Machine-learning estimates, not calculations

{"compound": "P42/mnm MgH2(100) on Fm-3m TmN(100)", "method": "ML-estimated r2SCAN+rVV10", "work per unit area to separate the interface into two free surfaces [J m-2]": 0.7}
{"compound": "ζ-Fe2N-type W2C(101) covered by Al3Sc(111)", "method": "ML-estimated r2SCAN+rVV10", "remark": "this method has passed no lab check, and failed one on pairs that react", "reversible work per unit area to separate the interface into two free surfaces [J m-2]": 3.5}
{"compound": "Zr-ended 211 MAX-type Zr2SnC(0001) covered by NiAl(110)", "method": "ML-estimated r2SCAN+rVV10", "remark": "this method has passed no lab check, and failed one on pairs that react", "reversible work per unit area to separate the interface into two free surfaces [J m-2]": 3.89}
{"compound": "WN(10-12) (P-6m2) on CuI(110) (F-43m)", "method": "ML-estimated r2SCAN+rVV10", "remark": "this method failed a lab check: work of separation", "work per unit area to separate the interface into two free surfaces [J m-2]": 1.93}
{"compound": "SnO(001) (P4/nmm) on Cs2TeBr6(100) (Fm-3m)", "method": "ML-estimated r2SCAN+rVV10", "work per unit area to separate the interface into two free surfaces [J m-2]": 0.2}
{"compound": "LiCl(100) (Fm-3m) on MgAl2O4(100) (Fd-3m)", "method": "ML-estimated r2SCAN+rVV10", "work per unit area to separate the interface into two free surfaces [J m-2]": 0.87}
{"compound": "Pt2Ge(11-21) (P-62m) on ZrSi(001) (Cmcm)", "method": "ML-estimated r2SCAN+rVV10", "work per unit area to separate the interface into two free surfaces [J m-2]": 3.65}
{"compound": "YAg(110) (Pm-3m) on Si2N2O(110) (Cmc2_1)", "method": "ML-estimated r2SCAN+rVV10", "remark": "this method failed a lab check: work of separation", "work per unit area to separate the interface into two free surfaces [J m-2]": 2.45}
{"compound": "Cu2WS4(001) (I-42m) on YScO3(100) (Pnma)", "method": "ML-estimated r2SCAN+rVV10", "work per unit area to separate the interface into two free surfaces [J m-2]": 0.35}
{"compound": "CoSi(111) (P2_13) on Ta(111) (Im-3m)", "method": "ML-estimated r2SCAN+rVV10", "work per unit area to separate the interface into two free surfaces [J m-2]": 4.65}
{"compound": "P4/mmm CoPt(001) on R-3m BaTiF6(01-12)", "method": "ML-estimated r2SCAN+rVV10", "remark": "this method failed a lab check: work of separation", "work per unit area to separate the interface into two free surfaces [J m-2]": 0.5}
{"compound": "BiOBr(001) (P4/nmm) on RbCaF3(100) (Pm-3m)", "method": "ML-estimated r2SCAN+rVV10", "work per unit area to separate the interface into two free surfaces [J m-2]": 0.23}
{"compound": "ζ-Fe2N-type V2C(110) covered by In(101)", "method": "ML-estimated r2SCAN+rVV10", "remark": "this method has passed no lab check, and failed one on pairs that react", "reversible work per unit area to separate the interface into two free surfaces [J m-2]": 2.62}
{"compound": "TiSi2(111) (Fddd) on Co(100) (Fm-3m)", "method": "ML-estimated r2SCAN+rVV10", "work per unit area to separate the interface into two free surfaces [J m-2]": 4.27}
{"compound": "Bi2Ru2O7(110) (Fd-3m) on TiO2(101) (I4_1/amd)", "method": "ML-estimated r2SCAN+rVV10", "remark": "this method failed a lab check: work of separation", "work per unit area to separate the interface into two free surfaces [J m-2]": 1.3}
{"compound": "NbSb2(10-1) (C2/m) on Mo5Si3(101) (I4/mcm)", "method": "ML-estimated r2SCAN+rVV10", "work per unit area to separate the interface into two free surfaces [J m-2]": 2.33}